Formula & Symmetry & System & Method & Remark & Ionization energy [eV] \\
\hline
AlSbO$_{4}$ (100) surface & I4$_{1}$md & - & ML-r2SCAN+rVV10 & - & 8.00 \\
NbMgSmSrO$_{6}$ (010) surface & Pc & - & ML-DFT (r2SCAN) & 4f levels left out & 6.18 \\
TlSbS$_{4}$ (010) surface & P2/c & - & ML-DFT (r2SCAN) & - & 5.73 \\
GdBiCr2O8 & Imm2 & (110) surface & ML-r2SCAN+U+rVV10 & - & 5.49 \\